Rough figures, taken from calculations and perturbed at random

approximate HSE06 gives a hafnium–oxygen divacancy (V_{Hf}–V_{O}) in monoclinic hafnia in P21/c, #14 (remark: the host may rearrange around v_Hf–v_O(+2); a lower state of v_Hf–v_O(+2) may be missing; the host may rearrange around v_Hf–v_O(+1)) a transition level above valence band (+2/+1) of 0.39 eV.
approximate HSE06 predicts that C on Al's site next to Zr on Al's site in α-Al2O3 in R-3c (remark: C_Al–Zr_Al(-3) has rearranged away from the named sites; the host may rearrange around C_Al–Zr_Al(-3); C_Al–Zr_Al(-4) has rearranged away from the named sites; the host may rearrange around C_Al–Zr_Al(-4)) has a transition level above valence band (-3/-4) of 6.28 eV.
approximate HSE06 predicts that the gallium-yttrium pair (Ga_{Hf}–Y_{Hf}) in HZO (HfZrO4) in Pc, #7 (atomically ordered alloy) (remark: the host may rearrange around Ga_Hf–Y_Hf(+2); the host may rearrange around Ga_Hf–Y_Hf(+1)) has a transition level above valence band (+2/+1) of 0.68 eV.
approximate HSE06 predicts that the sulfur-zinc pair (S_{Si}–Zn_{Si}) in diamond cubic silicon has a transition level above valence band (+1/0) of 0.12 eV.